Within ML-DFT (r2SCAN), Ta2Mo9 [C2/m] is found to have a highest plasma frequency of 7.1 eV.
Within ML-DFT (r2SCAN), Ca6Co2Ag [No. 26] is found to have a highest plasma frequency of 1.8 eV.